Estimates for ideal, clean interfaces

Im-3m W(111) on P-3m1 Ta2C(0001)
functional: ML-estimated r²SCAN+rVV10
work of separation (WoS): 5.1 J/m^2

P-62m Pd2Si(11-21) on P4/mmm MnPt(101)
functional: ML-estimated r²SCAN+rVV10
work of separation (WoS): 3.1 J/m^2

rhombohedral Bi$_{2}$Te$_{2}$S(0001) covered by trigonal SrZn$_{2}$As$_{2}$(0001)
functional: ML-estimated r²SCAN+rVV10
work of separation (WoS): 0.5 J/m^2

P63/mmc Lu(10-10) on Pm-3m TaIr3(100)
functional: ML-estimated r²SCAN+rVV10
work of separation (WoS): 5.4 J/m^2

tetragonal WSi$_{2}$(110) covered by cubic HfC(100)
functional: ML-estimated r²SCAN+rVV10
work of separation (WoS): 2.8 J/m^2

rhombohedral Al$_{4}$C$_{3}$(0001) covered by orthorhombic Hf$_{3}$AlN(010)
functional: ML-estimated r²SCAN+rVV10
remark: this method failed a lab check: work of separation
work of separation (WoS): 2.5 J/m^2

hexagonal Hf(10$\bar{1}$1) covered by monoclinic Pd$_{5}$B$_{2}$(100)
functional: ML-estimated r²SCAN+rVV10
work of separation (WoS): 4.3 J/m^2

hexagonal BaAg$_{5}$(11$\bar{2}$1) covered by fcc Cu(110)
functional: ML-estimated r²SCAN+rVV10
work of separation (WoS): 2.2 J/m^2

tetragonal Sr$_{2}$Nb$_{5}$O$_{9}$(001) covered by tetragonal Mo$_{2}$N(100)
functional: ML-estimated r²SCAN+rVV10
work of separation (WoS): 2.7 J/m^2

tetragonal AgLaOS(102) covered by tetragonal CsN$_{3}$(110)
functional: ML-estimated r²SCAN+rVV10
work of separation (WoS): 0.2 J/m^2

P42/mnm RuO2(100) on P4/mmm PdHg(101)
functional: ML-estimated r²SCAN+rVV10
work of separation (WoS): 1.1 J/m^2

hexagonal Ru(0001) covered by tetragonal Pt$_{3}$Ge(211)
functional: ML-estimated r²SCAN+rVV10
work of separation (WoS): 4.1 J/m^2

Pm-3m NiAl(110) on P213 PdGa(100)
functional: ML-estimated r²SCAN+rVV10
work of separation (WoS): 2.7 J/m^2

orthorhombic Ag$_{3}$PS$_{4}$(010) covered by tetragonal Ta$_{5}$Si$_{3}$(110)
functional: ML-estimated r²SCAN+rVV10
remark: this method failed a lab check: work of separation
work of separation (WoS): 2.9 J/m^2

cubic LaRu$_{2}$(100) covered by B1 NdS(100)
functional: ML-estimated r²SCAN+rVV10
work of separation (WoS): 2 J/m^2

tetragonal BaHI(001) covered by cubic CsHgF$_{3}$(100)
functional: ML-estimated r²SCAN+rVV10
work of separation (WoS): 0.8 J/m^2

tetragonal Zr$_{3}$GeO$_{8}$(001) covered by pyrochlore Bi$_{2}$Ir$_{2}$O$_{7}$(100)
functional: ML-estimated r²SCAN+rVV10
remark: this method failed a lab check: work of separation
work of separation (WoS): 1.5 J/m^2

Pd(111) on Al2SiO5(001) (andalusite structure)
functional: ML-estimated r²SCAN+rVV10
remark: this method failed a lab check: a work of adhesion's change between two substrates
interfacial cleavage energy: 1 J/m^2

F-43m CdSe(110) on P-62m NaO(10-10)
functional: ML-estimated r²SCAN+rVV10
work of separation (WoS): 1.1 J/m^2

cubic Ti$_{2}$C(111) covered by hexagonal Ti(0001)
functional: ML-estimated r²SCAN+rVV10
work of separation (WoS): 4.9 J/m^2

rutile-type IrO$_{2}$(101) covered by hcp Er(10$\bar{1}$0)
functional: ML-estimated r²SCAN+rVV10
work of separation (WoS): 5.9 J/m^2

cubic MgSe$_{2}$(110) covered by CsCl-type TbMg(110)
functional: ML-estimated r²SCAN+rVV10
remark: this method failed a lab check: work of separation
work of separation (WoS): 2.6 J/m^2

Cu3Au(111) on LiGaO2(100) (β-NaFeO2 structure)
functional: ML-estimated r²SCAN+rVV10
remark: this method failed a lab check: a work of adhesion's change between two substrates
interfacial cleavage energy: 1.5 J/m^2

matlockite-type PbBrF(001) covered by hexagonal Pm(0001)
functional: ML-estimated r²SCAN+rVV10
remark: this method failed a lab check: work of separation
work of separation (WoS): 1.5 J/m^2